Estimates, from a fitted model

Actually the ML-estimated relative permittivity of CsHO$_{10}$V$_{3}$Y is 7.9.